ML estimates for materials that may not exist:

We ran ML-r2SCAN+rVV10 on Rb3Se12I2BrO18 [P6/mmm] and found that its mh* is 2.1 m_e.
When glassy Te-As-P (45 at.% As and 8 at.% P, balance Te) is calculated with ML-r2SCAN+rVV10 (remark: a learned potential made the glass), the modulus of elasticity is 21 GPa.
We ran ML-r2SCAN meta-GGA on LaMgClO6 [P312] and found that its mh* is 4 m_e.
We ran ML-r2SCAN meta-GGA on Rb2Sc2Mn4S3O5 [P21/m] and found that its static εr is 12.